Surrogate-model predictions

sapphire (aluminum oxide), Na–S complex (Naᵢ–S_O) | surrogate HSE06 | pair binding energy for neutral pair from neutral constituents (positive means attraction): 0.35 eV